compound & method & valence band offset (film relative to the substrate) [eV] \\
\hline
Fd-3m Si(100) on Fm-3m MnS(100) & ML-r2SCAN+rVV10 with HSE06 band edges & 1.07 \\